Rough figures, taken from calculations and perturbed at random.

The approximate HSE06 value of the migration barrier (in all three dimensions) for Zn_i migration in zinc-blende BAs (F-43m, doubly positive) is about 1.66 eV.
The approximate HSE06 migration barrier (in all three dimensions) for As migration by the interstitial mechanism in LiTaO3 (R3c, rhombohedral, charge +3) is 3.22 eV.
The approximate HSE06 prediction for the migration barrier (within the (0 0 1) plane) of B_i migration in bulk 2H-WSe2 (P6_3/mmc, singly positive) is about 0.9 eV.
Approximate HSE06 predicts the migration barrier (in all three dimensions) for V_O-mediated S_O diffusion in rock-salt MgO (Fm-3m, net charge 0) to be 5.07 eV.
The approximate HSE06 data give the migration barrier (within the (0 0 1) plane) for V_C-mediated B_C diffusion in 4H-SiC (P6_3mc, singly positive) as about 5.36 eV.
System: Zn migration by the interstitial mechanism in Sc2O3 (Ia-3, bixbyite, charge +2); functional: approximate r2SCAN; migration barrier (in all three dimensions): 1.06 eV.
If approximate r2SCAN is used for Ta_i migration in rutile GeO2 (P4_2/mnm, net charge +5) (remark: r2SCAN's barrier changed by -0.85 eV from the smaller supercell to the larger, so it may not be converged in the cell's size; In r2SCAN a form with the displaced host atom further from the guest, or the host further rearranged, lies up to 0.8 eV below the lowest compact form), the resulting migration barrier (in all three dimensions) is 2.15 eV.
Result for In migration by the vacancy mechanism in HfO2 (Pca21, polar orthorhombic, on Hf's site, paired with a vacancy of Hf, charge -5) (remark: The guest and the vacancy have formal charges of one sign, so they may repel, and be kept together only by the definition; The r2SCAN search in 96 sites also met a path whose top is at only about 2.2 eV), approximate r2SCAN level, migration barrier (within the (0 1 0) plane): about 2.6 eV.
When V_Co-mediated Ti_Co diffusion in fluorite-type CoSi2 (Fm-3m) is treated with approximate r2SCAN, the migration barrier (in all three dimensions) is 3.6 eV.
Estimated migration barrier (along [0 1 0]) for Pt_i migration in ordered crystalline ZnGaInO4 (P2/m, doubly positive) (approximate r2SCAN): about 2.29 eV.
According to approximate r2SCAN, the migration barrier (within the (0 0 1) plane) for V_Si-mediated Bi_Si diffusion in 4H-SiC (P6_3mc, singly positive, unpaired electrons: 2) equals 6.74 eV.
Note on N migration by the vacancy mechanism in GaP (F-43m, zinc-blende, on P's site, paired with a vacancy of P, charge +1) (remark: At the lowest form or the saddle a carrier is only weakly bound, and spreads over much of the supercell): migration barrier (in all three dimensions) with approximate r2SCAN is about 2.99 eV.
In this work, the migration barrier (within the (1 0 0) plane) for S_i migration in monoclinic HfO2 (P2_1/c, doubly positive) at the approximate r2SCAN level is about 2.45 eV.
For V_W-mediated Nb_W diffusion in bcc W (Im-3m), the migration barrier (in all three dimensions) expected from approximate r2SCAN is 2.07 eV.
Turning to Na migration by the interstitial mechanism in HfZrO4 (Pc, ordered ferroelectric, charge +1), the approximate r2SCAN migration barrier (along [1 0 0]) amounts to 2.30 eV.
As for V_In-mediated Zn_In diffusion in bixbyite In2O3 (Ia-3, net charge -4) (remark: The guest and the vacancy have formal charges of one sign, so they may repel, and be kept together only by the definition), the migration barrier (in all three dimensions) with approximate r2SCAN comes out at 1.70 eV.
In approximate r2SCAN, the migration barrier (in all three dimensions) associated with V_P-mediated N_P diffusion in zinc-blende GaP (F-43m, singly negative) is about 2.70 eV.
In the approximate HSE06 description of F_i migration in bixbyite Y2O3 (Ia-3, singly negative), the migration barrier (in all three dimensions) is 1.93 eV.
